| Crystal | Symmetry | Case | Theory | Isotropic surface stress f (tensile positive) [N/m] |
|---|---|---|---|---|
| Zn$_{2}$BaAs$_{4}$ (001) surface | No. 62 | - | ML-r2SCAN | 0.3 |
| Ba$_{3}$P$_{2}$Te$_{6}$ (11$\bar{2}$0) surface | No. 167 | - | ML-r²SCAN+rVV10 | 0.2 |
| Lu$_{4}$GeSb$_{2}$Se (001) surface | No. 10 | - | ML-r²SCAN+rVV10 | 0.6 |
| RuSb (100) surface | No. 62 | - | ML-r2SCAN | 1.2 |
| lanthanum fluoride selenide (001) surface | No. 129 | - | ML-r2SCAN | 2.2 |
| Ca$_{2}$RhSi (201) surface | No. 9 | - | ML-r2SCAN | 0.7 |
| MgPd$_{5}$ (0001) surface | No. 191 | - | ML-r2SCAN | 1.4 |
| YFeNi4 | F-43m | (110) surface | ML-r2SCAN | 1.7 |
| Ba$_{7}$Ti$_{13}$ (0001) surface | No. 188 | - | ML-r2SCAN | 0.4 |
| Y3As2Sb | P-3m1 | (0001) surface | ML-r2SCAN | -0.6 |
| Sr$_{5}$Tl$_{6}$Pt (0001) surface | No. 166 | - | ML-r2SCAN | 0.5 |
| K$_{4}$RuGe (001) surface | No. 129 | - | ML-r2SCAN | 0.0 |